Estimates for ideal, clean interfaces

orthorhombic YGe (001) on top of NaCl-type HoS (100) by estimated r2SCAN+rVV10 => interfacial work of separation 1.18 J m⁻²
L12 NbIr₃ (110) on top of cubic ScF₃ (110) by estimated r2SCAN+rVV10 (remark: this method failed a lab check: work of separation) => interfacial work of separation 1.37 J m⁻²